formula; method; remark; rigid work of separation [J m-2]
crystalline Mo3TaN4–SiO2 interface; ML-r2SCAN; a learned potential made the glass; 0.9